compound, symmetry, functional, universal elastic anisotropy (A_U)
Nb5O8, C2/m, ML-r2SCAN+rVV10, 1.04
Y2ZrCr3Ge3, Amm2, ML-r2SCAN, 0.265